Neural-network predictions

We ran ML-r²SCAN on Ti3Y4O12 (#1) (remark: without LO-TO splitting) and found that its highest optical phonon frequency at Γ is 777 cm-1.
When Li2Cu3B2As3H3O16 (Cc) is calculated with ML-r²SCAN, the effective mass of electrons is 12.6 m₀.
When amorphous Sn0.56Al0.3Ga0.09Zr0.05O1.805 is calculated with ML-r²SCAN+rVV10 (remark: a learned potential made the glass), the Young modulus is 142 GPa.
When the orthorhombic perovskite-structured YAlO3 (001)–Pt (001) interface is calculated with ML-r²SCAN+rVV10 with HSE06 band edges, the n-type Schottky barrier is 4.24 eV.
We ran ML-r²SCAN on GaPt deposited on HfO2 (remark: a learned potential made the glass; this method failed a lab check) and found that its effective work function is 4.17 eV.
When the B-type pentoxide-structured Nb2O5 (111)–RuAl (110) interface is calculated with ML-r²SCAN+rVV10 (remark: this method failed a lab check), the work of separation W_sep is 1.38 J m-2.
We ran ML-r²SCAN on a (100)-oriented NiNb2B2 surface (#127) and found that its vacuum work function is 4.32 eV.
We ran ML-r²SCAN on Cr3CoTe8 (#12) and found that its G-modulus is 13.0 GPa.
When Sr3LaZn4Ga10Pd (R3m) is calculated with ML-r²SCAN, the plasma frequency is 3.74 eV.
We ran ML-HSE06 on Cd4SiSnGe2As8 (#3) and found that its estimated band gap is 0.64 eV.
We ran ML-r²SCAN on Fe4AlSi3 (P4/mmm) and found that its estimated band gap is 0.00 eV.
We ran ML-r²SCAN on RuNi7 (#225) and found that its heat of formation is 0.07 eV per atom.
When Cr3GaCo2S8 (#166) is calculated with ML-r²SCAN, quasi-harmonic to first order, the average linear CTE at room temperature (r2SCAN) is 8.0 ppm/K.
When Cu3RbSe2 (#164) is calculated with ML-r²SCAN, the electronic dielectric permittivity ε_el (r2SCAN meta-GGA) is 5.27.
When the interface of β-Ga2O3 with β-Al0.75In0.5Ga0.75O3 on β-Al1.5Ga0.5O3(001) is calculated with an ML model of a dielectric-dependent hybrid + SOC (remark: this method failed a lab check), the barrier height for holes going from β-Ga2O3 to β-Al0.75In0.5Ga0.75O3 is -0.23 eV.
When trigonal SiO2 (10-11) on top of zircon-type HfSiO4 (110) is calculated with ML-r²SCAN+rVV10 (remark: this method failed a lab check), the work of separation W_sep is 2.22 J m-2.
We ran ML-r²SCAN on MnTa3 on amorphous HfO2 (remark: a learned potential made the glass) and found that its unrelaxed work of separation is 3.32 J m-2.
We ran ML-r²SCAN+rVV10 on InNi2AgTe4 (#121) and found that its effective mass of electrons is 0.65 m₀.
When the (10-1) surface of Rh2O2(CO3) (P21/c) (from the bulk band edges) is calculated with ML-HSE06, the ionization potential (IP) is 6.95 eV.
We ran ML-r²SCAN, quasi-harmonic to first order on Mg16AgY2 (#160) and found that its average linear CTE at room temperature (r2SCAN) is 18.2 ppm/K.
We ran ML-r²SCAN+rVV10 on Ca8AsP3N12 (#100) and found that its bulk modulus B_0 is 108 GPa.
We ran ML-r²SCAN on AgZn2As2O8 (#14) and found that its estimated band gap is 0.79 eV.
We ran ML-r²SCAN+rVV10 on C14H13AgF6N5Sb (#2) and found that its effective mass of electrons is 4.9 m₀.
When In0.5625Ga0.4375As0.5P0.5/Al0.875Ga0.125As0.75Sb0.25 on GaAs(001) is calculated with ML-HSE06 + SOC (remark: this method failed a lab check), the barrier height for holes going from In0.5625Ga0.4375As0.5P0.5 to Al0.875Ga0.125As0.75Sb0.25 is -0.09 eV.